# Predictions of a model fitted to DFT for real and hypothetical materials (not simulated directly)

| compound | symmetry | case | theory | remark | result |
|---|---|---|---|---|---|
| Ni2Pd3 | C2/c | neutral missing Ni atom, μ_Ni at the Ni-rich limit | ML-DFT (r2SCAN) | - | ΔEf 1.04 eV |
| ScIr on Si(111), with segregated N | - | - | ML-r²SCAN with HSE06 band edges | this method failed a lab check | n-type Schottky barrier 0.35 eV |
| Sb21Te4Pt3S28 | P-1 | - | ML-r²SCAN+rVV10 | - | estimated band gap 0.00 eV |
| Ir | Fm-3m | dilute Si solute | ML-DFT (r2SCAN) | - | E_sol relative to the pure solute element -0.43 eV |